{"compound": "NiZrAs", "space_group": "Pnma, orthorhombic", "method": "ML-hybrid DFT (HSE06)", "estimated band gap [eV]": 0.00}
{"compound": "a-Ge46Sb5Se31Si18", "method": "ML-r²SCAN+rVV10", "remark": "a learned potential made the glass", "gravimetric density [g/cm^3]": 4.53}
{"compound": "amorphous Sr79Te21 oxide", "method": "ML-r²SCAN+rVV10", "remark": "a learned potential made the glass", "gravimetric density [g/cm^3]": 4.81}
{"compound": "CaFe2O4-type SrY2O4(001)/cubic ScNiSb(110) heterojunction", "method": "ML-r²SCAN+rVV10 with HSE06 band edges", "barrier height for holes going from SrY2O4 to ScNiSb [eV]": -3.80}
{"compound": "film of AuCu on 4H-SiC(0001)", "method": "ML-DFT (r2SCAN)", "interface energy [J/m2]": 1.59}
{"compound": "SrNaP", "space_group": "P4/nmm, tetragonal", "method": "ML-hybrid DFT (HSE06)", "estimated band gap [eV]": 1.89}
{"compound": "Zn3Sb2O8", "space_group": "P2_1/c, monoclinic", "method": "ML-DFT (r2SCAN)", "shear modulus [GPa]": 42.8}
{"compound": "Sb(0001)/ML α-In2Se3 (octahedral In down) junction", "method": "ML-r²SCAN+rVV10", "ideal work of separation (unrelaxed) [J/m2]": 0.29}
{"compound": "NbKO3", "space_group": "R-3, rhombohedral", "system": "V_O", "method": "ML-hybrid DFT (HSE06)", "remark": "further charges may be stable", "(−/0) level relative to the valence band maximum [eV]": 4.83}
{"compound": "Ga3TaCa2SrGe2O14", "space_group": "C2/m, monoclinic", "method": "ML-hybrid DFT (HSE06)", "formation energy per atom [eV/atom]": -2.41}
{"compound": "W3Ta/a-HfSiO4 interface, with 4.5 interfacial O atoms per nm²", "method": "ML-DFT (r2SCAN)", "remark": "a learned potential made the glass", "work of separation W_sep without relaxation [J/m2]": 1.79}
{"compound": "fcc Pt(100) contact to orthorhombic MoO3(100)", "method": "ML-r²SCAN+rVV10 with HSE06 band edges", "remark": "this method failed a lab check", "Ec − EF at the interface [eV]": 0.25}
{"compound": "a-Al0.56Mg0.37Ta0.07O1.385", "method": "ML-r²SCAN+rVV10", "remark": "a learned potential made the glass", "gravimetric density [g/cm^3]": 3.65}
{"compound": "a-Hf0.66Al0.19Lu0.15OxNy (N/(N+O) = 0.5)", "method": "ML-r²SCAN+rVV10", "remark": "a learned potential made the glass", "ΔEf [eV/atom]": -2.62}
{"compound": "YNbO4", "space_group": "C2/c", "system": "Ta on Nb's site", "method": "ML-hybrid DFT (HSE06)", "remark": "further charges may be stable", "(0/+) level relative to the valence band maximum [eV]": 0.83}
{"compound": "Mg3Zn12S2O21", "space_group": "P21/m", "method": "ML-DFT (r2SCAN)", "static relative permittivity": 12.7}
{"compound": "orthorhombic SrRuO3(100) on top of cubic PbSe(110)", "method": "ML-r²SCAN+rVV10", "remark": "this method failed a lab check", "work of separation per unit area [J/m2]": 1.06}
{"compound": "hexagonal AuSn(0001) contact to grossite CaAl4O7(11-1)", "method": "ML-r²SCAN+rVV10 with HSE06 band edges", "remark": "this method failed a lab check", "Ec − EF at the interface [eV]": 2.62}
{"compound": "PtV/a-HfO2 interface", "method": "ML-DFT (r2SCAN)", "remark": "a learned potential made the glass; this method failed a lab check", "EWF [eV]": 4.22}
{"compound": "Sc3LuO6", "space_group": "Pcca, orthorhombic", "system": "V_Sc", "method": "ML-hybrid DFT (HSE06)", "remark": "further charges may be stable", "(−/0) level relative to the valence band maximum [eV]": 1.11}
{"compound": "AlGaCu2Te4", "space_group": "I-4, tetragonal", "system": "H_i, growth conditions most conducive to defect formation", "method": "ML-r²SCAN+rVV10 with HSE06 band edges", "remark": "further charges may be stable", "defect formation energy at mid-gap [eV]": 1.69}
{"compound": "MgSe2O5", "space_group": "Pbcn", "system": "interstitial H", "method": "ML-r²SCAN with HSE06 band edges", "remark": "further charges may be stable", "(0/+) level relative to the valence band maximum [eV]": 2.48}
{"compound": "RuO2(110)/ML MoS2 junction", "method": "ML-r²SCAN+rVV10", "ideal work of separation (unrelaxed) [J/m2]": 0.41}
{"compound": "Au2Pd6SnGa(10-11) slab", "space_group": "P3m1, trigonal", "method": "ML-DFT (r2SCAN)", "surface energy γ [J/m2]": 1.27}